# Output of a DFT surrogate for real and hypothetical materials (not calculations)

Calculations on tetragonal CuAl2(110) on rhombohedral IrF3(01-12) with ML-r²SCAN+rVV10 with HSE06 band edges (remark: this method failed a lab check) yield a barrier height Φ_Bn of 2.23 eV.
Calculations on Zr6AgSb (No. 200) with ML-DFT (r2SCAN) yield an E_f of -0.26 eV/atom.
With ML-r²SCAN+rVV10, we obtain for ThFeB (No. 129) a compression modulus of 80 GPa.
With ML-r²SCAN with HSE06 band edges, we obtain for Rh on β-Ga2O3(001) (remark: this method failed a lab check) a barrier height Φ_Bn of 1.24 eV.